Machine-learning estimates, not calculations

Calculations on trigonal BeF2 (10-10) grown on tetragonal CuInS2 (103) with ML-estimated r²SCAN+rVV10 yield a work of separation W_sep of 0.9 J m-2. Calculations on Pm-3m VTc(111) on P-3m1 SiTe2(10-10) with ML-estimated r²SCAN+rVV10 yield a work of separation W_sep of 3.14 J m-2. Calculations on P63/mmc MnAs(10-10) on Cmcm CrB(021) with ML-estimated r²SCAN+rVV10 yield a work of separation W_sep of 3.14 J m-2. Calculations on monoclinic Pd7Se2 (100) grown on L12 VRh3 (110) with ML-estimated r²SCAN+rVV10 yield a work of separation W_sep of 3.69 J m-2. Calculations on the TiN (001)/B-terminated ScB2 (0001) interface with ML-estimated r²SCAN+rVV10 (remark: this method has passed no lab check, and failed one on pairs that react) yield a work of separation W_sep of 2.64 J m-2. With ML-estimated r²SCAN+rVV10, we obtain for hexagonal Hf5Si3 (0001) grown on body-centered cubic Mo (111) a work of separation W_sep of 5.28 J m-2. Calculations on P63/mmc Mg(0001) on R-3m LaCuO2(11-20) with ML-estimated r²SCAN+rVV10 (remark: this method failed a lab check: work of separation) yield a work of separation W_sep of 0.76 J m-2. With ML-estimated r²SCAN+rVV10, we obtain for I4/mmm WSi2(101) on Im-3m Fe(100) a work of separation W_sep of 4.29 J m-2. With ML-estimated r²SCAN+rVV10, we obtain for the Pd (111)/N-terminated Ti3AlN (001) interface (remark: this method has passed no lab check, and failed one on pairs that react) a work of separation W_sep of 4.1 J m-2. Calculations on P63/mmc Be(0001) on Pm-3m RuAl(110) with ML-estimated r²SCAN+rVV10 yield a work of separation W_sep of 4.21 J m-2. With ML-estimated r²SCAN+rVV10, we obtain for Fm-3m NbC(100) on F-43m BeS(100) (remark: this method failed a lab check: work of separation) a work of separation W_sep of 1.09 J m-2. Calculations on body-centered cubic Nb (111) grown on delafossite PtCoO2 (0001) with ML-estimated r²SCAN+rVV10 yield a work of separation W_sep of 6.05 J m-2. With ML-estimated r²SCAN+rVV10, we obtain for tetragonal Mo2B (001) grown on orthorhombic YGe3 (010) a work of separation W_sep of 4.67 J m-2. Calculations on I4/mcm Mo2B(001) on Pm-3m LaMg(100) with ML-estimated r²SCAN+rVV10 yield a work of separation W_sep of 3.26 J m-2. With ML-estimated r²SCAN+rVV10, we obtain for Pnma TiSi(110) on P21/c La2SiO5(10-1) (remark: this method failed a lab check: work of separation) a work of separation W_sep of 1.26 J m-2. With ML-estimated r²SCAN+rVV10, we obtain for cubic ZrMo2 (100) grown on t-HfO2 (001) (remark: this method failed a lab check: work of separation) a work of separation W_sep of 1.95 J m-2. With ML-estimated r²SCAN+rVV10, we obtain for full-Heusler Co2FeAl (110) grown on orthorhombic perovskite YScO3 (100) (remark: this method failed a lab check: work of separation) a work of separation W_sep of 1.39 J m-2. With ML-estimated r²SCAN+rVV10, we obtain for P63/mmc Ti2AlN(0001) on Fddd RuGa2(001) (remark: this method failed a lab check: work of separation) a work of separation W_sep of 4.5 J m-2. Calculations on cubic Co2MnSi (110) grown on TiSi2 (111) (Fddd) with ML-estimated r²SCAN+rVV10 yield a work of separation W_sep of 3.12 J m-2. Calculations on hexagonal LaZn5 (10-10) grown on orthorhombic Y4C5 (010) with ML-estimated r²SCAN+rVV10 yield a work of separation W_sep of 2.24 J m-2. Calculations on hexagonal LaCu2 (10-10) grown on rhombohedral Al4C3 (0001) with ML-estimated r²SCAN+rVV10 (remark: this method failed a lab check: work of separation) yield a work of separation W_sep of 1.66 J m-2. Calculations on rhombohedral BaTiO3 (11-20) grown on SiO2 (100) (P41212) with ML-estimated r²SCAN+rVV10 yield a work of separation W_sep of 3.15 J m-2. Calculations on monoclinic Ta2Se3 (10-1) grown on tetragonal TaTe4 (100) with ML-estimated r²SCAN+rVV10 yield a work of separation W_sep of 0.33 J m-2. With ML-estimated r²SCAN+rVV10, we obtain for the CuPd (110)/MoO3 (100) interface (remark: this method failed a lab check: a work of adhesion's change between two substrates) a work of separation W_sep of 0.9 J m-2. With ML-estimated r²SCAN+rVV10, we obtain for body-centered cubic Ra (110) grown on cubic V3Si (110) a work of separation W_sep of 1.73 J m-2. With ML-estimated r²SCAN+rVV10, we obtain for cubic LaPb3 (100) grown on ferroelectric orthorhombic HfO2 (100) (remark: this method failed a lab check: work of separation) a work of separation W_sep of 1.22 J m-2. Calculations on tetragonal Sn (110) grown on CrB-type TaB (010) with ML-estimated r²SCAN+rVV10 yield a work of separation W_sep of 3.42 J m-2. Calculations on Imm2 Cu2SnTe3(101) on Fm-3m Cs2PtCl6(111) with ML-estimated r²SCAN+rVV10 (remark: this method failed a lab check: work of separation) yield a work of separation W_sep of 0.37 J m-2. With ML-estimated r²SCAN+rVV10, we obtain for Pnma AlO2H(100) on R-3m SrNiF6(11-20) a work of separation W_sep of 0.58 J m-2. With ML-estimated r²SCAN+rVV10, we obtain for rhombohedral double perovskite Ba2BiSbO6 (0001) grown on cubic GaSb (110) a work of separation W_sep of 0.46 J m-2. With ML-estimated r²SCAN+rVV10, we obtain for rhombohedral PdCoO2 (0001) grown on B1 ThSe (100) a work of separation W_sep of 4.73 J m-2. With ML-estimated r²SCAN+rVV10, we obtain for bcc Cr (110) grown on body-centered cubic Ta (100) a work of separation W_sep of 3.78 J m-2.